Machine-learning estimates, not calculations

{"compound": "SnSe(100) [Pnma]/cubic CdS(110)", "method": "ML-predicted r2SCAN+rVV10", "ideal work of separation [J m-2]": 0.4}
{"compound": "R-3m Bi(0001) on F-43m SiGe(110)", "method": "ML-predicted r2SCAN+rVV10", "remark": "this method failed a lab check: work of separation", "ideal work of separation [J m-2]": 0.8}
{"compound": "ThRh3(111)/PbS(100)", "method": "ML-predicted r2SCAN+rVV10", "remark": "this method failed a lab check: work of separation", "ideal work of separation [J m-2]": 2.1}
{"compound": "Ba3SnO(111)/Na2O(111)", "method": "ML-predicted r2SCAN+rVV10", "remark": "this method failed a lab check: work of separation", "ideal work of separation [J m-2]": 0.7}
{"compound": "RuAl(100)/YGa2(10-11)", "method": "ML-predicted r2SCAN+rVV10", "ideal work of separation [J m-2]": 4.5}
{"compound": "TiSe(10-10)/InGaO3(0001)", "method": "ML-predicted r2SCAN+rVV10", "remark": "this method failed a lab check: work of separation", "ideal work of separation [J m-2]": 1.3}
{"compound": "P-62m NaO(10-10) on I4/mmm OsAl2(101)", "method": "ML-predicted r2SCAN+rVV10", "ideal work of separation [J m-2]": 2.2}
{"compound": "In(001)/WC(10-11)", "method": "ML-predicted r2SCAN+rVV10", "ideal work of separation [J m-2]": 2.4}
{"compound": "Mg(0001)/IrGe4(0001)", "method": "ML-predicted r2SCAN+rVV10", "ideal work of separation [J m-2]": 2.1}
{"compound": "MoGe2(101)/SrF2(111)", "method": "ML-predicted r2SCAN+rVV10", "remark": "this method failed a lab check: work of separation", "ideal work of separation [J m-2]": 0.6}
{"compound": "ZrNi3(10-10)/ZrSi(010)", "method": "ML-predicted r2SCAN+rVV10", "ideal work of separation [J m-2]": 4.1}
{"compound": "Os(0001)/MnAs(10-10)", "method": "ML-predicted r2SCAN+rVV10", "ideal work of separation [J m-2]": 3}
{"compound": "F-43m BAs(110) on Pm-3m CsPbCl3(100)", "method": "ML-predicted r2SCAN+rVV10", "ideal work of separation [J m-2]": 0.4}
{"compound": "TiRu(100)/Xe(111)", "method": "ML-predicted r2SCAN+rVV10", "remark": "this method failed a lab check: work of separation", "ideal work of separation [J m-2]": 0.4}
{"compound": "Pd(001)/fluorite-structured CdF2(110)", "method": "ML-predicted r2SCAN+rVV10", "remark": "this method failed a lab check: a work of adhesion's change between two substrates", "ideal work of separation [J m-2]": 1.2}
{"compound": "TaRu(101)/Co2MnSn(100)", "method": "ML-predicted r2SCAN+rVV10", "ideal work of separation [J m-2]": 4.8}
{"compound": "TaN(11-20) [P-6m2]/SnSe2(0001)", "method": "ML-predicted r2SCAN+rVV10", "remark": "this method failed a lab check: work of separation", "ideal work of separation [J m-2]": 2.2}
{"compound": "ZrSi(111)/LaZn5(10-10)", "method": "ML-predicted r2SCAN+rVV10", "ideal work of separation [J m-2]": 2.4}
{"compound": "BiGaO3(100)/AlGaN2(010) [wurtzite (10-10)]", "method": "ML-predicted r2SCAN+rVV10", "ideal work of separation [J m-2]": 2.3}
{"compound": "Al(111) on MoB2(10−14) (rhombohedral MoB2 structure)", "method": "ML-predicted r2SCAN+rVV10", "remark": "this method has passed no lab check, and failed one on pairs that react", "ideal work of separation [J m-2]": 2.7}
{"compound": "P3121 IrGe4(0001) on Fm-3m Be2C(111)", "method": "ML-predicted r2SCAN+rVV10", "remark": "this method failed a lab check: work of separation", "ideal work of separation [J m-2]": 1.5}
{"compound": "SrGa4(103)/Ni3Sn4(001)", "method": "ML-predicted r2SCAN+rVV10", "ideal work of separation [J m-2]": 1.6}
{"compound": "Ccce AuSn4(001) on P63/mmc VP(10-10)", "method": "ML-predicted r2SCAN+rVV10", "ideal work of separation [J m-2]": 1.3}
{"compound": "ScGe(111)/MgF2(110)", "method": "ML-predicted r2SCAN+rVV10", "remark": "this method failed a lab check: work of separation", "ideal work of separation [J m-2]": 0.6}